Estimated by a model fitted to DFT

tetragonal WSi₂(110)/C15 HfMo₂(100) by ML-r²SCAN+rVV10 -> work of separation 4.46 J/m²
Re(0001) deposited on Ru-ended RuSi(111) by ML-r²SCAN+rVV10 (remark: this method has passed no lab check, and failed one on pairs that react) -> work of separation 4.22 J/m²
hexagonal WC(10-11)/rhombohedral LaCuO₂(01-12) by ML-r²SCAN+rVV10 (remark: this method failed a lab check: work of separation) -> work of separation 2.04 J/m²
monoclinic Ni₅Ge₃(100)/tetragonal InGaSb₂(100) [zincblende (110)] by ML-r²SCAN+rVV10 (remark: this method failed a lab check: work of separation) -> work of separation 1.88 J/m²
cubic Ge(110)/rhombohedral NaTlO₂(10-14) by ML-r²SCAN+rVV10 -> work of separation 1.02 J/m²
P-3m1 TiSe2(0001) on P42/ncm AuI(001) by ML-r²SCAN+rVV10 (remark: this method failed a lab check: work of separation) -> work of separation 0.25 J/m²
P63/mmc Ru(0001) on Fm-3m K2S(111) by ML-r²SCAN+rVV10 (remark: this method failed a lab check: work of separation) -> work of separation 0.57 J/m²
tetragonal TaO₂(110)/WC-type MoP(10-11) by ML-r²SCAN+rVV10 -> work of separation 1.8 J/m²
cubic Ge(110)/rhombohedral KSmS₂(10-14) by ML-r²SCAN+rVV10 -> work of separation 0.58 J/m²
tetragonal NbP(103)/triclinic Bi₄O₇(010) by ML-r²SCAN+rVV10 (remark: this method failed a lab check: work of separation) -> work of separation 0.55 J/m²
tetragonal Zr₃Ge(100)/cubic LaRu₂(100) by ML-r²SCAN+rVV10 -> work of separation 3.76 J/m²
cubic LuMg(110)/cubic Dy₂O₃(110) by ML-r²SCAN+rVV10 (remark: this method failed a lab check: work of separation) -> work of separation 2 J/m²
fcc Rh(111)/cubic CsF(100) by ML-r²SCAN+rVV10 (remark: this method failed a lab check: work of separation) -> work of separation 0.46 J/m²
Nb(110) deposited on NiSi(111) by ML-r²SCAN+rVV10 (remark: this method has passed no lab check, and failed one on pairs that react) -> work of separation 4.21 J/m²
P4/mbm Mo3B2(110) on P42/mnm MgF2(100) by ML-r²SCAN+rVV10 (remark: this method failed a lab check: work of separation) -> work of separation 0.64 J/m²
P63/mmc WS2(0001) on P63/mmc YSF(0001) by ML-r²SCAN+rVV10 -> work of separation 0.21 J/m²
A15 Cr₃Si(110)/orthorhombic BaPdS₂(110) by ML-r²SCAN+rVV10 (remark: this method failed a lab check: work of separation) -> work of separation 2.38 J/m²
hexagonal Hf(0001)/hcp Lu(0001) by ML-r²SCAN+rVV10 -> work of separation 3.29 J/m²
body-centered tetragonal In(101)/ε-GaSe(0001) by ML-r²SCAN+rVV10 (remark: this method failed a lab check: work of separation) -> work of separation 0.33 J/m²
hexagonal Be(0001)/cubic TiC(100) by ML-r²SCAN+rVV10 -> work of separation 2.55 J/m²
Pm-3m Ti3AlC(110) on F-43m LiZnN(110) by ML-r²SCAN+rVV10 (remark: this method failed a lab check: work of separation) -> work of separation 3.42 J/m²
P63/mmc Re(10-10) on P-421c Pd4S(110) by ML-r²SCAN+rVV10 -> work of separation 4.22 J/m²
Cmcm DyCl3(021) on R-3 MgPdF6(01-12) by ML-r²SCAN+rVV10 -> work of separation 0.25 J/m²
D03 LaMg₃(111)/cubic YH₂(110) by ML-r²SCAN+rVV10 -> work of separation 1.76 J/m²
hexagonal C(0001)/cubic Mg₃NF₃(100) by ML-r²SCAN+rVV10 (remark: this method failed a lab check: work of separation) -> work of separation 0.39 J/m²
trigonal La₂O₂S(0001)/hexagonal GaS(0001) by ML-r²SCAN+rVV10 -> work of separation 0.32 J/m²
rock-salt ThSe(100)/CrB-type TaB(001) by ML-r²SCAN+rVV10 -> work of separation 3.05 J/m²
cubic LaPd₃(100)/rhombohedral Sb₂Te₂Se(0001) by ML-r²SCAN+rVV10 (remark: this method failed a lab check: work of separation) -> work of separation 1.41 J/m²
Cr(110) deposited on MgTiO₃(0001) by ML-r²SCAN+rVV10 (remark: this method failed a lab check: a work of adhesion's change between two substrates) -> work of separation 1.01 J/m²
cubic PdCu₃(111)/hexagonal BeO(0001)A by ML-r²SCAN+rVV10 (remark: this method failed a lab check: work of separation) -> work of separation 1.76 J/m²
R-3c Ni3C(11-23) on I41/amd Sn(110) by ML-r²SCAN+rVV10 -> work of separation 2.74 J/m²
Pnma IrSi(011) on Pm-3m TbHg(100) by ML-r²SCAN+rVV10 -> work of separation 3.6 J/m²